Estimates from a network trained on simulations for possibly hypothetical materials (not first-principles results).

| Compound | Space group | System | Theory | Remark | Result |
|---|---|---|---|---|---|
| Ni2Pd4Au3 | R-3m | - | ML-r2SCAN | - | phonon-limited resistivity at 300 K 6 μΩ cm |
| face-centered cubic Ag | - | Ge as a dilute alloying solute | ML-r2SCAN | - | heat of solution from its element 0.5 eV |
| Mg6ScSn8Pd2Ru4 | C2/c | - | ML-r2SCAN | - | plasma frequency 2.5 eV |
| YCu2 on ZnSe(001) | - | - | ML-r2SCAN | - | interface energy -1.1 J/m² |
| BeHfO3 | Pnma | - | ML-r2SCAN | - | estimated band gap 4.9 eV |
| Ti<sub>3</sub>O<sub>7</sub> | C2/c, monoclinic | (1 0 0)-oriented surface | ML-r2SCAN | - | adsorption energy of H2O by r2SCAN -0.9 eV |
| Pt2ZrO6 | P42/mnm | - | ML-r²SCAN, quasi-harmonic to first order | - | mean linear thermal expansion at 300 K by r2SCAN 2 10⁻⁶/K |
| I4/mcm Mo2B(001) on I41/a CaZnF4(001) | - | - | ML-r²SCAN+rVV10 with HSE06 band edges | this method failed a lab check | electron barrier 1.9 eV |
| Ta5Pd | Cmmm | (151) surface | ML-PBEsol | - | work function 4.5 eV |
| Be<sub>47</sub>Cr<sub>15</sub>Zr<sub>2</sub>N<sub>64</sub> | Cm, monoclinic | - | ML-HSE06 | - | estimated band gap 1.7 eV |
| wolframite-structured MgWO<sub>4</sub>(010)/TiN(001) interface | - | - | ML-r²SCAN+rVV10 with HSE06 band edges | - | electron barrier 0.3 eV |
| Ta<sub>2</sub>Ge<sub>3</sub>Se<sub>3</sub>S<sub>7</sub> | Fmm2, orthorhombic | - | ML-r2SCAN | - | bulk modulus 23 GPa |
| amorphous Hf56La19B17Co8 oxide | - | - | ML-r²SCAN+rVV10 | a learned potential made the glass | formation energy -3.5 eV/atom |
| LaIrSi<sub>2</sub> | P2<sub>1</sub>/m, monoclinic | - | ML-r²SCAN, quasi-harmonic to first order | - | mean linear thermal expansion at 300 K by r2SCAN 8 10⁻⁶/K |
| ordered MgTe<sub>0.75</sub>S<sub>0.25</sub> | P6<sub>3</sub>/mmc, hexagonal | (0001)-oriented surface | ML-r²SCAN+rVV10 | - | ionization energy 5.5 eV |
| K<sub>6</sub>Ba<sub>4</sub>Nb<sub>2</sub>S<sub>9</sub>O<sub>3</sub> | P-3m1, trigonal | - | ML-r²SCAN+rVV10 | - | estimated band gap 2.5 eV |